ML-DFT-r2SCAN predicts that a (201) slab of C1 F1 Sr1 [C2/m] (from the bulk band edges) has a valence band maximum below the vacuum level of 5.51 eV.
ML-DFT-HSE06 predicts that a (110) slab of Ir1 P1 S1 [P213] (from the bulk band edges) has a valence band maximum below the vacuum level of 6.15 eV.
ML-r²SCAN+U gives a (21-30) slab of Co3 O8 Ti1 [P63mc] (from the bulk band edges) a valence band maximum below the vacuum level of 7.25 eV.
ML-DFT-HSE06 gives a (11-20) slab of Mg1 O6 Te1 Ti1 [P312] (from the bulk band edges) a valence band maximum below the vacuum level of 9.00 eV.
ML-DFT-HSE06 gives a (100) slab of Lu1 O6 Os1 Y2 [P21/c] (from the bulk band edges) a valence band maximum below the vacuum level of 3.81 eV.
ML-DFT-HSE06 predicts that a (11-20) slab of Al1 Mg1 Nd3 S7 [P63] (from the bulk band edges) (remark: 4f levels left out) has a valence band maximum below the vacuum level of 4.87 eV.
ML-DFT-r2SCAN predicts that a (110) slab of Bi2 O8 Ti1 W1 [P2221] (from the bulk band edges) has a valence band maximum below the vacuum level of 6.44 eV.
ML-DFT-HSE06 predicts that a (111) slab of Cr1 Nb8 O32 Pr7 [C2] (from the bulk band edges) (remark: 4f levels left out) has a valence band maximum below the vacuum level of 7.01 eV.
ML-DFT-r2SCAN gives the (210) surface of RbKAuBi [Pbcm] (from the bulk band edges) a valence band maximum below the vacuum level of 3.04 eV.
ML-DFT-HSE06 predicts that a (103) slab of La2 Se4 Sr1 [I-42d] (from the bulk band edges) has a valence band maximum below the vacuum level of 5.17 eV.
ML-DFT-HSE06 gives the (100) surface of SrTi5O11 [Pnma] (from the bulk band edges) a valence band maximum below the vacuum level of 7.53 eV.
ML-DFT-r2SCAN gives a (010) slab of Be1 N2 Sr2 [Ibam] (from the bulk band edges) a valence band maximum below the vacuum level of 1.98 eV.